NbHfO4 (I4_1md)
functional: ML-PBEsol+U
largest clamped film e31f: 0.168 C/m²

Rb2Te3 (Cmc2_1)
functional: ML-r2SCAN+rVV10 and r2SCAN
largest clamped film e31f: 0.265 C/m²